Predictions of a model fitted to DFT for known or invented materials

1. P63/mmc Cd(0001) on P63/mmc NbSe2(0001): ML-r²SCAN+rVV10 (remark: this method failed a lab check) work of separation 0.8 J/m^2
2. bilayer SiAs2Te4: ML-r²SCAN+rVV10 (remark: this method failed a lab check) work of separation 0.34 J/m^2